Predictions of a model fitted to DFT

ZrPdZn [Cmcm, #63] was studied in ML-r2SCAN, where its incompressibility equals 141 GPa. Within ML-r2SCAN, Ni20InPd2O6 [Fm-3m, #225] is found to have an incompressibility of 199 GPa.